Surrogate-model predictions

| crystal | theory | remark | ideal work of separation [J/m^2] |
|---|---|---|---|
| P-3m1 Ti2O(0001) on I-42d CuInSe2(103) | ML-predicted r²SCAN+rVV10 | this method failed a lab check: work of separation | 2.98 |
| Cmcm La3TaO7(100) on Pnma NaMgF3(101) | ML-predicted r²SCAN+rVV10 | - | 0.83 |
| Pbcn FeAl3Si2(100) on Pnnm CuSe2(101) | ML-predicted r²SCAN+rVV10 | - | 1.55 |
| orthorhombic SrNbO₃(101)/tetragonal PbTiO₃(100) | ML-predicted r²SCAN+rVV10 | this method failed a lab check: work of separation | 3.13 |
| cubic LaMg(100)/hexagonal SrPd₅(0001) | ML-predicted r²SCAN+rVV10 | - | 3.85 |
| Fm-3m Pd(100) on Fm-3m CoSi2(111) | ML-predicted r²SCAN+rVV10 | - | 4.13 |
| tetragonal CaHCl(001)/tetragonal Cu₂S(100) | ML-predicted r²SCAN+rVV10 | - | 0.3 |
| tetragonal Hf₅Te₄(110)/tetragonal YSi₂(001) | ML-predicted r²SCAN+rVV10 | - | 1.15 |
| La(111)/B-terminated Mo₂B(001) interface | ML-predicted r²SCAN+rVV10 | this method has passed no lab check, and failed one on pairs that react | 3.07 |
| Pa-3 CoS2(100) on Cmc21 Bi2GeO5(110) | ML-predicted r²SCAN+rVV10 | this method failed a lab check: work of separation | 0.45 |
| rhombohedral Ni₃S₂(101̄1)/cubic TiN(100) | ML-predicted r²SCAN+rVV10 | - | 1.26 |
| Cmcm CrB(010) on Cmce Ba5Sb4(100) | ML-predicted r²SCAN+rVV10 | this method failed a lab check: work of separation | 2.18 |
| rhombohedral MoB₂(101̄4)/cubic GeTe(100) | ML-predicted r²SCAN+rVV10 | this method failed a lab check: work of separation | 1.68 |
| α-Ta(110)/B2 HoRh(111) | ML-predicted r²SCAN+rVV10 | - | 4.02 |
| B2 VTc(110)/trigonal SrMg₂As₂(101̄1) | ML-predicted r²SCAN+rVV10 | this method failed a lab check: work of separation | 1.6 |
| P4/nmm LaCuOSe(100) on Pnnm CaBr2(010) | ML-predicted r²SCAN+rVV10 | - | 0.41 |
| monoclinic Ni₃Sn₄(001)/B₂₇-TiB(001) | ML-predicted r²SCAN+rVV10 | - | 3.37 |
| orthorhombic CaTi₂O₄(010)/tetragonal RbAlF₄(100) | ML-predicted r²SCAN+rVV10 | this method failed a lab check: work of separation | 1 |
| Be(0001)/TiN(110) interface | ML-predicted r²SCAN+rVV10 | this method has passed no lab check, and failed one on pairs that react | 2.86 |
| P63/mmc C(0001) on P-3m1 ZrSe2(0001) | ML-predicted r²SCAN+rVV10 | this method failed a lab check: work of separation | 0.34 |
| I41/amd Sn(101) on Fdd2 Y3Ge5(001) | ML-predicted r²SCAN+rVV10 | - | 1.24 |
| Pm-3m TbZn(111) on R-3m YOF(0001) | ML-predicted r²SCAN+rVV10 | this method failed a lab check: work of separation | 0.75 |
| hexagonal MgB₂(101̄0)/NiAs-type RhTe(101̄1) | ML-predicted r²SCAN+rVV10 | - | 3.34 |
| Pa-3 PdAs2(100) on I4/mmm K2HgO2(001) | ML-predicted r²SCAN+rVV10 | this method failed a lab check: work of separation | 0.38 |
| Re(0001)/LiAlO₂(100) interface | ML-predicted r²SCAN+rVV10 | this method failed a lab check: a work of adhesion's change between two substrates | 0.68 |
| cubic ScAl₃(100)/tetragonal BaMoO₄(001) | ML-predicted r²SCAN+rVV10 | this method failed a lab check: work of separation | 1.17 |
| P6/mmm LaZn5(0001) on Fm-3m SrF2(111) | ML-predicted r²SCAN+rVV10 | this method failed a lab check: work of separation | 0.54 |
| fcc Au(110)/cubic LaNi₂(110) | ML-predicted r²SCAN+rVV10 | - | 3.3 |
| Pb(001)/tetragonal zirconia-structured ZrO₂(101) interface | ML-predicted r²SCAN+rVV10 | this method failed a lab check: a work of adhesion's change between two substrates | 0.41 |
| β-Ta₂N(112̄1̄)/trigonal SiO₂(011̄1) | ML-predicted r²SCAN+rVV10 | this method failed a lab check: work of separation | 1.92 |
| hexagonal FeSn(101̄0)/monoclinic Nb₂Se₃(101̄) | ML-predicted r²SCAN+rVV10 | - | 0.86 |
| orthorhombic AuSn₄(010)/orthorhombic CrB(010) | ML-predicted r²SCAN+rVV10 | - | 3.1 |